Estimates, from a fitted model

# ML-estimated bulk modulus K [GPa]; ML-estimated Debye temperature θ_D [K]; ML-estimated enthalpy of formation ΔH_f [eV/atom]; ML-estimated melting point [K]; ML-estimated heat conductivity [W/(m K)]
Ba8Ca(BN2)6, 64, 280, -1.19, 1505, 1.7
Ca6YbSi8C2, 70, 410, -0.44, 1462, 5.1
FeS4P2, 30.3, 280, -0.36, 868, 3.5
RbNiSnI5, 13.5, 110, -0.71, 661, 0.45
La4Hf3O12, 163, 430, -3.88, 2648, 2.8
Ce0.37Mo0.63, 111, 210, -0.01, 1565, 14
NaH2, 16.8, 470, -0.20, 552, 5.0
K2Sn2S3O12, 26.5, 290, -1.78, 994, 2.4